- melt-quenched amorphous gallium-silicon-selenium (10 at.% Ga, 19 at.% Si and 71 at.% Se): ML-r2SCAN meta-GGA (remark: a learned potential made the glass) static dielectric constant 7.38
- amorphous Ge27Se42Te31: ML-r2SCAN meta-GGA (remark: a learned potential made the glass) static dielectric constant 13.1
- melt-quenched amorphous germanium-tellurium-sulfur (31 at.% Ge, 35 at.% Te and 34 at.% S): ML-r2SCAN meta-GGA (remark: a learned potential made the glass) static dielectric constant 14.1
- amorphous Ag25Te75: ML-r2SCAN meta-GGA (remark: a learned potential made the glass) static dielectric constant 38.0
- melt-quenched amorphous Hf26Si5.1Bi2.7O66.2: ML-r2SCAN meta-GGA (remark: a learned potential made the glass) static dielectric constant 16.8
- amorphous Sn82Ge15Ag3 oxide: ML-r2SCAN meta-GGA (remark: a learned potential made the glass) static dielectric constant 14.2
- amorphous Ga22Al24S54: ML-r2SCAN meta-GGA (remark: a learned potential made the glass) static dielectric constant 10.4
- amorphous Zn74Ga26 oxide: ML-r2SCAN meta-GGA (remark: a learned potential made the glass) static dielectric constant 12.0
- amorphous Te56Bi44 oxide: ML-r2SCAN meta-GGA (remark: a learned potential made the glass) static dielectric constant 25.5
- amorphous Pb49Ge33Ti13Ta5 oxide: ML-r2SCAN meta-GGA (remark: a learned potential made the glass) static dielectric constant 17.5
- amorphous Fe68Si32 oxide: ML-r2SCAN meta-GGA (remark: a learned potential made the glass) static dielectric constant 9.5
- melt-quenched amorphous Al20.9Ti14.9Ba1.5O62.7: ML-r2SCAN meta-GGA (remark: a learned potential made the glass) static dielectric constant 15.1
- melt-quenched amorphous W17.9In7.3Ga4.1O70.7: ML-r2SCAN meta-GGA (remark: a learned potential made the glass) static dielectric constant 10.3
- melt-quenched amorphous Zn29.3W7Ga2.9Ge2.1O58.8: ML-r2SCAN meta-GGA (remark: a learned potential made the glass) static dielectric constant 13.1
- melt-quenched amorphous Ge3As4Se3: ML-r2SCAN meta-GGA (remark: a learned potential made the glass) static dielectric constant 15.4
- melt-quenched amorphous Ge16.6Al9.7Te6.6Nb1.7O65.3: ML-r2SCAN meta-GGA (remark: a learned potential made the glass) static dielectric constant 8.8
- melt-quenched amorphous Na40Si13.3O46.7: ML-r2SCAN meta-GGA (remark: a learned potential made the glass) static dielectric constant 7.20
- melt-quenched amorphous P20.4Te9.6O70.1: ML-r2SCAN meta-GGA (remark: a learned potential made the glass) static dielectric constant 11.3
- melt-quenched amorphous Al17.1Zr8.2In5.9Hf5.9O62.8: ML-r2SCAN meta-GGA (remark: a learned potential made the glass) static dielectric constant 14.7
- melt-quenched amorphous B14.4Al12.2Ta7.7La2.6O63.1: ML-r2SCAN meta-GGA (remark: a learned potential made the glass) static dielectric constant 9.0
- melt-quenched amorphous Si25B8.8Ba1.4O64.7: ML-r2SCAN meta-GGA (remark: a learned potential made the glass) static dielectric constant 4.18
- melt-quenched amorphous Mg26.6Hf15.6O57.8: ML-r2SCAN meta-GGA (remark: a learned potential made the glass) static dielectric constant 14.4
- melt-quenched amorphous Si21.3Li13.4Y7.1O54.7N3.5: ML-r2SCAN meta-GGA (remark: a learned potential made the glass) static dielectric constant 8.1
- melt-quenched amorphous Si31.4Ba6O50.1N12.5: ML-r2SCAN meta-GGA (remark: a learned potential made the glass) static dielectric constant 6.88
- melt-quenched amorphous silver-tellurium-sulfur (37 at.% Ag, 28 at.% Te and 35 at.% S): ML-r2SCAN meta-GGA (remark: a learned potential made the glass) static dielectric constant 24.4
- melt-quenched amorphous germanium-arsenic-tellurium-selenium (14 at.% Ge, 12 at.% As, 14 at.% Te and 60 at.% Se): ML-r2SCAN meta-GGA (remark: a learned potential made the glass) static dielectric constant 11.0
- melt-quenched amorphous Si17.3W17.3O22.9N42.5: ML-r2SCAN meta-GGA (remark: a learned potential made the glass) static dielectric constant 12.8
- melt-quenched amorphous Ti20.5Al12Zr2.8O64.7: ML-r2SCAN meta-GGA (remark: a learned potential made the glass) static dielectric constant 21.0
- amorphous Si33Ge6Se61: ML-r2SCAN meta-GGA (remark: a learned potential made the glass) static dielectric constant 7.02
- amorphous Ta40Y34Hf19Ti7 oxide: ML-r2SCAN meta-GGA (remark: a learned potential made the glass) static dielectric constant 19.8
- amorphous Zr38Al31Ta31 oxide: ML-r2SCAN meta-GGA (remark: a learned potential made the glass) static dielectric constant 17.2
- amorphous Al56Si24Ti20 oxide: ML-r2SCAN meta-GGA (remark: a learned potential made the glass) static dielectric constant 9.1